Ca3Ni2Ag (space group Cmmm) by ML-r²SCAN => average speed of sound 2.58 km s⁻¹
In2Te2S (space group Cc) by ML-r2SCAN+rVV10 => average speed of sound 1.79 km s⁻¹